Machine-learning estimates, not calculations

## R-3m SrSn2As2(0001) on Pm-3n W(100)
ML-r2SCAN+rVV10 results
separation work: 2.43 J/m²

## silica(111) (α-cristobalite type)–vanadium(110) interface
ML-r2SCAN+rVV10 results
remark: this method failed a lab check: a work of adhesion's change between two substrates
ideal work of separation (W_sep): 1.72 J/m²

## platinum(100) on top of KYS2(10-14)
ML-r2SCAN+rVV10 results
remark: this method failed a lab check: work of separation
separation work: 1.7 J/m²

## scandium borate (10-14) on top of Sr2SnS4(010)
ML-r2SCAN+rVV10 results
separation work: 0.56 J/m²